{"formula": "amorphous P34As13Te53", "xc": "ML-r2SCAN+rVV10", "remark": "a learned potential made the glass", "density [g/cm³]": 4.89}
{"formula": "SrTiO₃/BaZr₀.₇₅Hf₀.₂₅O₃, strained to SrTiO₃ (001)", "xc": "an ML model of a dielectric-dependent hybrid + SOC", "remark": "this method failed a lab check", "hole barrier from the first layer into the second [eV]": 0.62}
{"formula": "ScSi₂O₆(010) surface", "sg": "P2/c", "case": "from the bulk band edges", "xc": "ML-DFT-r2SCAN", "ionization potential [eV]": 8.05}
{"formula": "NaC₂O₃N₂H₃", "sg": "P2₁/m", "xc": "ML-DFT-HSE06", "electronic permittivity": 2.79}
{"formula": "NaGaO2", "sg": "I-42d", "xc": "ML-r2SCAN+rVV10", "bulk modulus [GPa]": 80}
{"formula": "BaIn₂Te₂", "sg": "R3̄m", "case": "point defect Ba_In", "xc": "ML-DFT-HSE06", "remark": "further charges may be stable", "transition level above valence band (0/-1) [eV]": 0.58}
{"formula": "h-BN monolayer supported on Mg(0001)", "xc": "ML-r2SCAN+rVV10 with HSE06 band edges", "remark": "this method failed a lab check", "electron barrier [eV]": 2.53}
{"formula": "Ti₂ZnN", "sg": "P6₃/mmc", "case": "Zn interstitial migration, path: the easiest", "xc": "ML-r2SCAN on a learned potential's paths", "migration barrier [eV]": 0.09}
{"formula": "KCr₇Si₂F₃₀", "sg": "C2/c", "xc": "ML-DFT-HSE06", "estimated band gap [eV]": 4.72}
{"formula": "V", "sg": "Im3̄m", "case": "dilute Ge impurity", "xc": "ML-DFT-r2SCAN", "heat of solution from its element [eV]": -1.35}
{"formula": "Be2NiIrO6", "sg": "R-3m", "xc": "ML-DFT-r2SCAN", "shear modulus [GPa]": 85}
{"formula": "Cc Cu2SnS3(010) on P42/nmc ZrO2(001)", "xc": "ML-r2SCAN+rVV10 with HSE06 band edges", "valence offset (film less substrate) [eV]": 3.52}